- Ca2O(OH)2 (space group P-3m1): ML-HSE06 estimated electronic band gap 5.5 eV